About these data: all values are estimated by a machine-learned model of the named method and are neither calculated nor measured. Some random noise has been added.

The short answer is that the ML-predicted HSE06 binding energy (neutral pair from neutral constituents, > 0 is attractive) for the H<sub>i</sub>–Zr<sub>i</sub> complex in diamond-cubic Ge (Fd-3m) is 1.5 eV.
Density functional theory with ML-predicted HSE06 puts the total neutral-cluster binding energy for a single As2Be2V defect in diamond-cubic Ge (Fd-3m) at about 4.1 eV.
The predicted binding energy of the complex (neutral pair from neutral constituents, positive = bound) for W on Si's site next to interstitial Hf in diamond cubic Si (Fd-3m), using ML-predicted HSE06, is 2.5 eV.
If you need the incremental binding energy (separate cluster and interstitial minus the combined complex, all neutral) for the titanium interstitial added to a monovacancy with two Be substituted in its first shell in diamond cubic Si, ML-predicted HSE06 gives 2.3 eV.
If ML-predicted HSE06 is used for the defect in diamond cubic Si made by adding interstitial silver to a vacant site bordered by one Sn in substitutional positions (remark: all defects neutral), the resulting interstitial trapping energy is 3.26 eV.
Here the binding energy of the complex for neutral pair from neutral constituents (isolated defects minus complex) for the carbon–ruthenium complex (C_Ge–Ru_Ge) in diamond-cubic germanium (Fd3̄m) is given by ML-predicted HSE06 as 0.2 eV.
In this work, the E$_b$ (neutral pair from neutral constituents, isolated defects minus complex) for the Na$_{\mathrm{Ge}}$–P$_{\mathrm{Si}}$ pair in zinc-blende SiGe (F$\bar{4}$3m, ordered alloy) at the ML-predicted HSE06 level is 2.08 eV.
The ML-predicted HSE06 number for the pair binding energy (neutral pair from neutral constituents, positive means attraction) of Cr replacing Si paired with interstitial Nb in zincblende Si0.5Ge0.5 (F-43m, no. 216, ordered alloy) is about 2.75 eV.
